Estimates for ideal, clean interfaces

Q: What does ML-r2SCAN+rVV10 give for Zr3O (0001)/Al (100)?
A: The work of separation W_sep is 3.75 J m-2.

Q: What does ML-r2SCAN+rVV10 give for the CoAl (110)–BaWO4 (101) interface (remark: this method failed a lab check: a work of adhesion's change between two substrates)?
A: The work of separation W_sep is 0.46 J m-2.

Q: What does ML-r2SCAN+rVV10 give for Ti5Si3 (10-10)/BaZrO3 (110) (remark: this method failed a lab check: work of separation)?
A: The work of separation W_sep is 2.31 J m-2.

Task: estimate the ML-r2SCAN+rVV10 result for Bi2Te2S (0001)/InSiTe3 (0001).
Answer: work of separation W_sep 0.32 J m-2

Task: estimate the ML-r2SCAN+rVV10 result for the Re (0001)–PbF2 (111) interface (remark: this method failed a lab check: a work of adhesion's change between two substrates).
Answer: work of separation W_sep 0.93 J m-2

Q: What does ML-r2SCAN+rVV10 give for PbBr2 (001)/K2PdCl4 (100)?
A: The work of separation W_sep is 0.22 J m-2.

Q: What does ML-r2SCAN+rVV10 give for BaSiF6 (10-10)/BaTe (100)?
A: The work of separation W_sep is 0.37 J m-2.

Task: estimate the ML-r2SCAN+rVV10 result for RuO2 (100)/CsS (011) (remark: this method failed a lab check: work of separation).
Answer: work of separation W_sep 0.62 J m-2

Q: What does ML-r2SCAN+rVV10 give for P213 CoSi(110) on Im-3m W(100)?
A: The work of separation W_sep is 5 J m-2.

Task: estimate the ML-r2SCAN+rVV10 result for TiAl3 (101)/ZnO (10-10) (remark: this method failed a lab check: work of separation).
Answer: work of separation W_sep 2.12 J m-2

Task: estimate the ML-r2SCAN+rVV10 result for Ag (110)/ZrN (100).
Answer: work of separation W_sep 1.6 J m-2

Task: estimate the ML-r2SCAN+rVV10 result for PdTe (10-10)/MgV2O6 (001) (remark: this method failed a lab check: work of separation).
Answer: work of separation W_sep 0.25 J m-2

Q: What does ML-r2SCAN+rVV10 give for the Sc (0001)–Nb2C (01−11) interface (remark: this method has passed no lab check, and failed one on pairs that react)?
A: The work of separation W_sep is 3.49 J m-2.

Q: What does ML-r2SCAN+rVV10 give for the CoAl (110)–RuB2 (110) interface (remark: this method has passed no lab check, and failed one on pairs that react)?
A: The work of separation W_sep is 4.17 J m-2.

Task: estimate the ML-r2SCAN+rVV10 result for NbAs (001)/MoP (0001).
Answer: work of separation W_sep 5.02 J m-2

Task: estimate the ML-r2SCAN+rVV10 result for Ti5Si4 (001)/NaF (100) (remark: this method failed a lab check: work of separation).
Answer: work of separation W_sep 0.82 J m-2